Estimates, from a fitted model

# ML-estimated stiffness coefficient C12 [GPa]; ML-estimated enthalpy of formation [eV/atom]; ML-estimated bulk modulus [GPa]
Pr2Ir2S7 (space group Fd-3m) | 68, -1.35, 100
Hf(CrO4)2 | 47, -2.20, 60
Mo3Sb5.8Te1.2 | 74, -0.16, 110
Rb3Sn2Cl7 | 6.7, -1.66, 14
Nb5.4Fe7.6 (space group R-3m) | 130, -0.12, 210
Mn5P3S12F | 30, -0.82, 43
Cd2Si (space group Fm-3m) | 42, 0.03, 63
Mn2.43Fe0.188Co0.282Ca0.12Al1.98Si3O12 | 110, -2.93, 180
Mg2Sc12GeC9 | 66, -0.75, 120
Tb2Cr2O7 | 130, -2.98, 180
MgCrPd | 70, -0.31, 100
Be2Si0.75Pb0.25O4 | 120, -2.89, 180
Si2FeGa (space group #225) | 90, -0.22, 140
Ni0.8Pt0.2 | 170, -0.08, 200
Eu0.5Fe1.5O3 | 110, -2.15, 150
TiCl | 28, -1.34, 40
Hf0.93Y0.07O1.909 | 150, -3.89, 190
Co3Ge | 140, -0.13, 190
Hf0.94Y0.06O1.909 | 150, -3.90, 200
MgTeO3 | 47, -1.97, 63
Ir2Pt3 | 240, 0.06, 310
Al0.7Pt3.3 | 220, -0.46, 260
YB2Rh2C | 180, -0.61, 210
Cs7Tl2CdF15 | 21, -2.61, 31